1. Ca5CuPb3 (space group P63/mcm): ML-DFT (r2SCAN) bulk elastic modulus 35.0 GPa
2. ZrNiO3 (space group R3c, #161), neutral V_O center, oxygen chemical potential at its upper limit: ML-DFT (r2SCAN) defect formation enthalpy ΔHf 5.64 eV
3. AlNiHf (space group Pnma, #62): ML-hybrid DFT (HSE06) estimated VBM–CBM gap 0.00 eV
4. NaTaO3/Ba0.5Sr0.5Hf0.75Sn0.25O3 heterojunction on Sr0.5Pb0.5HfO3(001): an ML model of a dielectric-dependent hybrid+SOC (remark: this method failed a lab check) valence band offset of the first layer with respect to the second layer 0.55 eV